ML-r2SCAN meta-GGA predicts that Mg solute in Ag at 600 K has a Gibbs energy of GB segregation of -0.14 eV.
ML-r2SCAN meta-GGA predicts that a (11-1) slab of ZrIn2GaPd12 (P21/c) has a DFT-r2SCAN NH3 adsorption energy of -1.14 eV.
ML-r2SCAN meta-GGA gives Ca15Zn3Cu9Ge9O44 (P1) a high-frequency dielectric constant ε_∞ (r2SCAN) of 4.40.
ML-r²SCAN+rVV10 predicts that BaSe2 (Immm) has an enthalpy of formation of -1.58 eV/atom.
ML-r2SCAN meta-GGA gives Na2W3S4 (R-3) a modulus of rigidity (G) of 29.0 GPa.
ML-r2SCAN meta-GGA gives Ni2Cu5Zn5 (C2/m) a predicted band gap of 0.00 eV.
ML-r²SCAN with HSE06 band edges gives interstitial Mg in MgF2 (Pnma) (in the growth that favours it most) (remark: further charges may be stable) a midgap formation energy of -0.92 eV.
an ML model of the study of a defect (r²SCAN, against HSE06's band edges) predicts that the point defect Cu_{i} in Al2TiS5 (Pnma) (remark: further charges may be stable) has a defect formation energy at mid-gap under the most favorable growth conditions of -0.11 eV.